Formula	Theory	Remark	Electron barrier from the first layer into the second [eV]
junction between Ga$_{0.9375}$In$_{0.0625}$As and Al$_{0.6875}$In$_{0.3125}$P on a (001) AlAs$_{0.1875}$P$_{0.8125}$ substrate	ML-HSE06 + SOC	this method failed a lab check	-0.18
junction between Ga$_{0.1875}$Al$_{0.8125}$Sb and GaSb$_{0.75}$As$_{0.25}$ on a (001) In$_{0.25}$Al$_{0.75}$Sb substrate	ML-HSE06 + SOC	this method failed a lab check	-0.87